Estimated by a model fitted to DFT

Compound, Space group, System, Method, Remark, Result
monoclinic HfO2, -, Hf-site Lu next to Hf-site Mg, ML-estimated DFT-HSE06, -, E_b (isolated defects minus complex) for Lu_Hf^{-} + Mg_Hf^{0} → (Lu_Hf–Mg_Hf)^{-} 0.4 eV
monoclinic ZrO2, P21/c, Si on Zr's site next to interstitial Ni, ML-DFT-HSE06, shallow levels aren't counted, transition level ε(3+/2+) measured from the VBM 1.07 eV
2H-WSe2, "P6_3/mmc, #194", W-site Ga next to a vacancy on the W sublattice, ML-DFT-HSE06, shallow levels aren't counted, transition level ε(0/-) measured from the VBM 0.42 eV
sinoite (Si2N2O), -, Si-site In next to a vacancy on the O sublattice, estimated DFT-HSE06, -, E_b (isolated defects minus complex) for Fermi energy at the conduction band edge 0.21 eV
cubic Sc2O3, -, O-site F next to Sc-site W, ML-DFT-HSE06, -, E_b (isolated defects minus complex) for neutral pair from neutral constituents 0.78 eV
zinc-blende ZnTe, "F-43m, #216", "diffusion of the Ti_Zn-V_Zn complex, q=0", ML-predicted DFT-HSE06, -, migration barrier 1.42 eV
zinc-blende SiGe, -, "Si-site I next to a vacancy on the Ge sublattice, ordered alloy", ML-DFT-HSE06, -, E_b (isolated defects minus complex) for I_Si^{+} + V_Ge^{2-} → (I_Si–V_Ge)^{-} 3.16 eV
monoclinic Ga2O3, -, interstitial H atom next to an interstitial N atom, ML-DFT-HSE06, shallow levels aren't counted, transition level ε(2+/0) measured from the VBM 1.87 eV
h-BN, -, B-site Sb next to an interstitial Ni atom, ML-DFT-HSE06, -, E_b (isolated defects minus complex) for Sb_B^{-} + Ni_i^{0} → (Sb_B–Ni_i)^{-} 1.86 eV
AlAs, F-43m, "Pd migration by the interstitial mechanism, zinc-blende, charge +1", ML-estimated DFT-HSE06, -, migration barrier 0.4 eV
CdTe, F-43m, "Zr migration by the vacancy mechanism, zinc-blende, on Cd's site, paired with a vacancy of Cd, charge 0", ML-DFT-r2SCAN, -, migration barrier 1.33 eV
rhombohedral LaAlO3, "R-3c, #167", "interstitial Zr diffusion, q=+4", ML-estimated DFT-HSE06, -, migration barrier 2.28 eV
InGaZnO4, P2/m, "As on O's site next to Fe on Zn's site, an ordered alloy", surrogate DFT-HSE06, -, E_b (isolated defects minus complex) for As_O^{+} + Fe_Zn^{+} → (As_O–Fe_Zn)^{2+} 0.21 eV
4H-SiC, -, Si-site B next to C-site Pt, ML-DFT-HSE06, shallow levels aren't counted, transition level ε(+/0) measured down from the CBM 1.73 eV
zinc-blende GaAs, "F-43m, #216", "interstitial P diffusion, q=+3", ML-predicted DFT-r2SCAN, -, migration barrier 1.34 eV
zinc-blende GaP, "F-43m, #216", Ga-site Si next to an interstitial K atom, surrogate DFT-HSE06, -, E_b (isolated defects minus complex) for neutral pair from neutral constituents -0.08 eV